Surrogate-model predictions

Q: What does ML-HSE06 give for the Cl–Se complex (Cl<sub>O</sub>–Se<sub>O</sub>) in zircon (ZrSiO<sub>4</sub>)?
A: The binding energy (positive if they attract) (Cl_O(+1) + Se_O(+2) → Cl_O–Se_O(+3)) is -0.09 eV.

Q: What does ML-predicted HSE06 give for the B–Nb complex (B<sub>Si</sub>–Nb<sub>Si</sub>) in quartz (silicon dioxide) in P3<sub>2</sub>21, No. 154?
A: The binding energy (positive if they attract) (B_Si(-1) + Nb_Si(0) → B_Si–Nb_Si(-1)) is 0.47 eV.